ML-r²SCAN+rVV10 predicts that orthorhombic Ba3BrGaS4 (Pnma) has a vibrational free energy (50 K) of 27.2 meV/atom. ML-r2SCAN predicts that monoclinic Ga2La8Ru (C2/m) has an elastic constant (C11) of 57 GPa.